Surrogate-model predictions

hexagonal YGa2(10-11)/rhombohedral NiS(11-20) junction by surrogate r2SCAN+rVV10 -> work of separation W_sep 2.1 J/m2
tetragonal MoO2(001)/orthorhombic ZrPtGe(100) junction by surrogate r2SCAN+rVV10 -> work of separation W_sep 3.57 J/m2
Pm-3m PaIr3(110) on P-4m2 InGaAs2(112) [zincblende (110)] by surrogate r2SCAN+rVV10 (remark: this method failed a lab check: work of separation) -> work of separation W_sep 3.34 J/m2
hexagonal MoP(10-10)/HfO2(100) (Pca21) junction by surrogate r2SCAN+rVV10 (remark: this method failed a lab check: work of separation) -> work of separation W_sep 0.95 J/m2